Approximate values: calculated results with some random noise added.

For a system consisting of F-43m ZnSe(110) on Pnma NdRhO3(001) (remark: 4f levels left out), the approximate r2SCAN+rVV10 with HSE06 band edges CBM of the film relative to the substrate is about -0.06 eV.
We report the approximate r2SCAN+rVV10 with HSE06 band edges CBM of the film relative to the substrate for the t-ZrO2(100)/cubic iron monosilicide (110) heterointerface as about 0.87 eV.
For a system consisting of the monoclinic tantalum pentoxide (100)/orthorhombic BaSiN2(010) heterointerface, the approximate r2SCAN+rVV10 with HSE06 band edges CBM of the film relative to the substrate is about -3.46 eV.
Our approximate r2SCAN+rVV10 with HSE06 band edges estimate of the CBM of the film relative to the substrate for the orthorhombic calcium zirconate (001)/half-Heusler yttrium platinum antimonide (110) heterointerface is 0.72 eV.
For the CBM of the film relative to the substrate of Pmn21 Cu3AsS4(110) on Fm-3m ScN(100), approximate r2SCAN+rVV10 with HSE06 band edges yields -0.4 eV.
